compound; space group; system; functional; remark; result
Cu3S2; P-3; -; ML-r²SCAN; -; formation energy from the elements -0.23 eV/atom
RbKCl2; R-3m; (0001) surface; an ML model of the study of adsorption in HSE06+D4 (starting from r²SCAN+rVV10's structures); -; ΔE_ads(CO) at the HSE06-D4 level -0.17 eV
SrZnF4 (001) (I41/a) covered by BaAu2P4 (001) (Fddd); -; -; ML-r²SCAN+rVV10; this method failed a lab check; interface separation energy 0.52 J m-2
Ru6CoSi; P4/mmm; (421) surface; an ML model of the study of adsorption in HSE06+D4 (starting from r²SCAN's structures); -; ΔE_ads(CO) at the HSE06-D4 level -2.30 eV
Ti4SnGe3W4O28; P21/c; -; ML-HSE; -; predicted band-gap energy 3.57 eV
V2B3 in contact with N-terminated diamond (001); -; -; ML-r²SCAN; -; interface energy 3.16 J m-2
europium calcium arsenide EuCa2As2; P-3m1, No. 164; (10-11) face; ML-RPBE; -; ΔE_OOH* (RPBE) 2.15 eV
Si0.8Sc0.2O1.63N0.18 in contact with silicon; -; -; ML-r²SCAN with hybrid band edges; "a learned potential made the glass; this method failed a lab check"; conduction band offset (Si0.8Sc0.2O1.63N0.18 relative to Si) 2.48 eV
samarium indium gallium oxide Sm2InGaO6; Pm-3m, No. 221; -; ML-DD-r²SCANH with spin-orbit coupling; 4f levels left out; predicted band-gap energy 4.79 eV
NiTi7O16; P21/m; -; ML-r²SCAN; -; electronic contribution to the dielectric constant 7.49
Ir5Mo4 intermetallic; I4/mmm, No. 139; -; ML-r²SCAN, from the Fermi surface; -; directionally averaged Drude plasma energy 5.58 eV
ThHg2Bi intermetallic; I4/mmm, No. 139; (0 0 1) face; ML-r²SCAN; -; surface energy 0.62 J m-2
bilayer BaCNSBr(H2O); -; -; ML-r²SCAN+rVV10; this method failed a lab check; separation work 0.510 J m-2
nitinol in contact with InAlAs2 (110); -; -; ML-r²SCAN with HSE06 band edges; this method failed a lab check; electron barrier height 0.34 eV
La0.9Lu0.1O1.5 in contact with gallium nitride; -; -; ML-r²SCAN with hybrid band edges; "a learned potential made the glass; this method failed a lab check"; conduction band offset (La0.9Lu0.1O1.5 relative to GaN) 1.65 eV
boron nitride (0001) (P63/mmc) on germanium nitride (10-10) (P31c); -; -; ML-r²SCAN+rVV10 with HSE06 band edges; -; valence band offset (BN relative to Ge3N4) -0.71 eV
KNbO3/LaSc0.25Y0.75O3 on Ba0.5Sr0.5Zr0.25Sn0.75O3(001); -; -; an ML model of a dielectric-dependent hybrid + spin-orbit coupling; this method failed a lab check; valence band offset (KNbO3 relative to LaSc0.25Y0.75O3) 0.33 eV
Zr8Ga4SN3; P-3m1, No. 164; -; ML-r²SCAN; -; formation energy from the elements -1.23 eV/atom
silver oxide (100) (Pn-3m) covered by magnesium bismuthate (110) (P42/mnm); -; -; ML-r²SCAN+rVV10; this method failed a lab check; interface separation energy 1.74 J m-2
neodymium aluminum indium oxide NdAl4In3O12; P21, No. 4; (1 0 0) face; ML-RPBE; -; ΔE_OH* (RPBE) 1.01 eV
interface between lead (111) and calcium titanate (001) (orthorhombic perovskite structure); -; -; ML-r²SCAN+rVV10 with HSE06 band edges; -; electron barrier height 0.29 eV
strontium calcium bromide Sr2CaBr6; P42/mnm, No. 136; -; ML-r²SCAN+rVV10; -; electron effective mass 0.41 m_0
NaAgNi intermetallic; P-3m1, No. 164; neutral nickel vacancy, Ni-rich; ML-r²SCAN; -; formation energy E_f 0.58 eV
BiIn on hafnium oxide, with 2 O/nm² at the interface; -; -; ML-r²SCAN; a learned potential made the glass; ideal work of separation with unrelaxed surfaces 1.70 J m-2